AcCl3(10-11) slab (P6_3/m, #176), from the bulk band edges / ML-r2SCAN+rVV10 / ionization energy 8.23 eV
PbZrCl6 (R-3), (11-20) surface, from the bulk band edges / ML-HSE06 hybrid DFT / ionization energy 8.13 eV
WCrSr2O6(20-1) slab (C2/m, #12), from the bulk band edges / ML-r2SCAN+U / ionization energy 2.87 eV
K4RuN6O12(10-11) slab (R-3, #148), from the bulk band edges / ML-r2SCAN meta-GGA / ionization energy 5.48 eV
FeO2(101) slab (Pnnm, #58), from the bulk band edges / ML-r2SCAN meta-GGA / ionization energy 6.89 eV
BaSb2F8(001) slab (C2/m, #12), from the bulk band edges / ML-r2SCAN+rVV10 / ionization energy 6.77 eV
Ba2SnAs2O8(01-15) slab (R-3m, #166), from the bulk band edges / ML-r2SCAN meta-GGA / ionization energy 5.90 eV
Mg2EuAs2(10-11) slab (R-3m, #166), from the bulk band edges / ML-HSE06 hybrid DFT / ionization energy 2.93 eV